# ML estimates for materials that may not exist (not first-principles results)

Calculations on CaZnFe2Mn2Al2 (P-4m2) with ML-r2SCAN yield a rigidity modulus of 46 GPa.

Calculations on the potassium molybdenum sulfide K2MoS4 (Pnma) with ML-r2SCAN yield a rigidity modulus of 9 GPa.

Calculations on ZnCo3Cu3P6O22 (P1) with ML-r2SCAN+U yield a rigidity modulus of 43 GPa.

With ML-r2SCAN+rVV10, we obtain for Ta2Nb2C3S2 (P-3m1) a rigidity modulus of 70 GPa.

Calculations on Pd2GeO3 (Cmc21) with ML-PBEsol yield a rigidity modulus of 26 GPa.

With ML-r2SCAN, we obtain for the calcium hafnium selenide CaHf4Se8 (R-3m) a rigidity modulus of 30 GPa.

With ML-r2SCAN, we obtain for K4CdAl12Tl6P4 (I-43m) a rigidity modulus of 30 GPa.

With ML-r2SCAN, we obtain for the Ti-Rh-Mo compound TiRhMo2 (P4/mmm) a rigidity modulus of 81 GPa.